These calculated values have been blurred a little, so none is exact.

In the case of C substituting for Ge or Si at the Si0.75Ge0.25/Si(001) heterointerface (1.69×10¹⁴ per cm²) (remark: the alloy is an ordered stand-in), the partition energy ΔE_part (Si0.75Ge0.25 − Si) from approximate HSE06 is about 0.0 eV.
As for Ge incorporated on Al or In sites at the In0.5Al0.5As/InP(001) heterojunction interface (1.43×10¹⁴ per cm²), the dopant energy at the interface relative to that in bulk InP with approximate r2SCAN comes out at about -0.2 eV.
Estimated (+/0) level relative to the valence band maximum for the zinc–beryllium complex (Zn_Ga–Be_Ga) in monoclinic gallia (remark: the host may rearrange around Be_Ga–Zn_Ga(+1)) (approximate PBE0): about 0.92 eV.
The short answer is that the approximate HSE06 (0/-) level relative to the valence band maximum for the carbon–titanium complex (C_i–Ti_Si) in 4H-carborundum is 2.03 eV.
For diffusion of the Cu_Ta-V_Ta complex in bcc elemental tantalum (Im-3m), the diffusivity activation energy EA at the approximate r2SCAN level of theory is 3.8 eV.
Entry for a LaOCl/MgCl2 van der Waals heterostructure: approximate r²SCAN+rVV10 with HSE06 band edges conduction band offset (LaOCl relative to MgCl2) = about -0.34 eV.
With exchange and correlation described by approximate r²SCAN with HSE06 band edges, the EF − Ev at the interface for TiSi on Si(111), with segregated Hf (remark: this method failed its lab check) is about 0.22 eV.
At the approximate r²SCAN with HSE06 band edges level, the Ec − EF at the interface for the NbPt2/AlGaN2 (0001) metal-semiconductor junction (remark: this method failed its lab check) is about 1.59 eV.
For the gallium–gallium complex (Ga_Si–Ga_Si) in 4H-carborundum, approximate HSE06 gives the binding energy (neutral pair from neutral constituents, energy released on pairing) as 0.78 eV.
Going by approximate r²SCAN+rVV10 with HSE06 band edges, the valence band offset (Sb2Te2Se relative to In2Se3-oct) for an In2Se3-oct/Sb2Te2Se van der Waals heterostructure (remark: unreliable, as it has next to no gap; this method failed a lab check: barrier for holes) should be 0.64 eV.
Applied to the silicon–lanthanum complex (Si_Al–La_Al) in sapphire (aluminium oxide), approximate r2SCAN gives the minimum energy found with respect to the nearest pair for charge +1 and defect–defect distance 3.85 Å as 0.29 eV.
System: Al on C's site next to As on C's site in C (Fd-3m); functional: approximate HSE06; binding energy (neutral pair from neutral constituents, energy released on pairing): 4.5 eV.
Question: For the fluorine–germanium complex (F_i–Ge_Si) in alpha-quartz silicon(IV) oxide (P3221) (remark: Ge_Si–F_i(+1) can rearrange into a lower defect; Ge_Si–F_i can rearrange into a lower defect), what is the (+/0) level relative to the valence band maximum in approximate HSE06? Answer: about 1.03 eV.
Based on approximate r²SCAN (VASP, relaxed, spin orbit: False), the ΦBn shift for the In_Si defect at film site 1 of Si/a-Ti0.50Si0.50 interface sample 15 (coordination environment: 3 Ti, 3 Si) is estimated at about -0.05 eV.
According to approximate HSE06, the maximum saddle-point energy of jumps in which the solute moves for diffusion of the Ge_Ga-V_Ga complex in zinc blende gallium monoarsenide (F-43m, q=-2) equals about 2.8 eV.
Approximate r2SCAN puts the segregation energy relative to bulk silicon for As in place of Ge or Si at the interface of Si0.5Ge0.5 on Si(001) (1.69×10¹⁴ per cm²) (remark: the alloy is an ordered stand-in) at about -0.01 eV.
Method: approximate r²SCAN+rVV10 with HSE06 band edges; property: conduction band offset (ZrSe2 relative to HfS2); structure: ZrSe2 on HfS2; value: 0.1 eV.
In the case of a tungsten-for-hafnium substitution in m-hafnium dioxide (remark: some electrons of W_Hf(-3) may be the host's own), the metastable (2-/3-) level's depth below the conduction band minimum from approximate HSE06 is about 0.51 eV.
